Machine-learning estimates for real and hypothetical materials.

We ran ML-r²SCAN on YIn in contact with AlP(110) and found that its interface energy is -0.4 J/m².

When Ru in contact with β-Ga2O3(010) is calculated with ML-r²SCAN, the interface energy is 2.9 J/m².

We ran ML-r²SCAN on TiPt3 in contact with Si(001), with interfacial Y and found that its interface energy is -0.3 J/m².

We ran ML-r²SCAN on NbH2 in contact with InGaAs2(001) and found that its interface energy is 1.0 J/m².

When LaC2 on InGaAs2(001) is calculated with ML-r²SCAN, the interface energy is -0.6 J/m².

When VB in contact with AlGaSb2(001) is calculated with ML-r²SCAN, the interface energy is 2.1 J/m².

We ran ML-r²SCAN on MoPt2Si3 in contact with Ga2AsSb(110) and found that its interface energy is 0.6 J/m².

We ran ML-r²SCAN on CaAu5 in contact with Si(110), with interfacial In and found that its interface energy is 0.4 J/m².

We ran ML-r²SCAN on Ta5Si3 on ZnS(001) and found that its interface energy is 1.3 J/m².

When NbO on β-Ga2O3(001) is calculated with ML-r²SCAN, the interface energy is -2.1 J/m².

We ran ML-r²SCAN on MoNi3 on O-terminated diamond(110) and found that its interface energy is 0.9 J/m².

We ran ML-r²SCAN on Re2P on SiGe(001) and found that its interface energy is 1.3 J/m².